Machine-learning estimates, not calculations

FePt(101) [P4/mmm] covered by SrSn(001) [Cmcm] was studied in ML-estimated r²SCAN+rVV10, where its interfacial work of separation equals 2 J/m2. Fe(110)/TiAl-ended Ti$_{3}$AlC(111) was studied in ML-estimated r²SCAN+rVV10 (remark: this method has passed no lab check, and failed one on pairs that react), where its interfacial work of separation equals 4.76 J/m2.